Predictions of a model fitted to DFT for possibly hypothetical materials (not first-principles results).

At the ML-r2SCAN+rVV10 with HSE06 band edges level, VS4(11-1) covered by MnIr(110) (remark: this method failed a lab check) shows an electron barrier of 1.14 eV. At the ML-r2SCAN level, the (0001) surface plane of Mg2Ni9Ge7 (space group P-3m1, no. 164) shows a work function of 4.54 eV. According to ML-r2SCAN with HSE06 band edges, the N_As defect in CaAs4 (space group P41212, no. 92) (remark: further charges may be stable) has a transition level above valence band (0/-1) of 1.42 eV. According to ML-r2SCAN, ScTa7O12 (space group Pca21) has a shear modulus of 107 GPa. According to ML-r2SCAN+rVV10, melt-quenched amorphous GeAsSe (atomic ratio Ge:As:Se = 20:17:63) (remark: a learned potential made the glass) has a formation energy of -0.13 eV/atom. At the ML-r2SCAN+rVV10 level, LiBaPb11 (space group C2/m) shows an estimated band gap of 0.00 eV. According to ML-r2SCAN, LiY4In3 (space group I4/mmm) has a bulk modulus of 55 GPa. At the ML-HSE06+SOC level, the AlGaN (Al fraction 0.625)/GaAs heterojunction, pseudomorphic on AlN(0001) (remark: this method failed a lab check) shows a hole barrier from the first layer into the second of -1.50 eV. According to ML-r2SCAN+U, the (021) surface plane of SrLa2Cu3O7 (space group Pbam, no. 55) has an ionization potential of 4.70 eV. At the ML model of the study of a defect (r2SCAN, against HSE06's band edges) level, the H_i defect in GeSi3 (space group P-4m2, no. 115) (remark: further charges may be stable) shows a defect's formation energy in mid-gap, under the growth that favours it of 2.12 eV. According to ML-r2SCAN, one gallium and one antimony atom with their lattice sites swapped in Ge5GaSb3 (space group P63/mcm, no. 193) (charge: 0) has an energy to exchange two nearby atoms of 0.63 eV. According to ML-r2SCAN, CaAl2Cu3BS8 (space group I-42m, no. 121) has a bulk modulus of 76 GPa.